{"compound": "stannite-type Cu2MnGeSe4", "method": "ML-r²SCAN", "conduction-band effective mass [m0]": 0.16}
{"compound": "ScWN3", "space_group": "Pm", "method": "ML-r²SCAN", "conduction-band effective mass [m0]": 0.7}
{"compound": "BaSrB4S8", "space_group": "I4", "method": "ML-r²SCAN+rVV10", "conduction-band effective mass [m0]": 1.3}
{"compound": "Ba28Hf9PoAs28N2", "space_group": "P-1", "method": "ML-r²SCAN", "conduction-band effective mass [m0]": 1.6}
{"compound": "NaNbS2", "space_group": "P63/mmc", "method": "ML-r²SCAN", "conduction-band effective mass [m0]": 0.7}
{"compound": "KInP2S7", "space_group": "C2", "method": "ML-r²SCAN+rVV10", "conduction-band effective mass [m0]": 1.5}
{"compound": "C13H15AlBi2", "space_group": "P-1", "method": "ML-r²SCAN+rVV10", "conduction-band effective mass [m0]": 1.9}
{"compound": "C10H18O4In2", "space_group": "P-1", "method": "ML-r²SCAN+rVV10", "conduction-band effective mass [m0]": 2.2}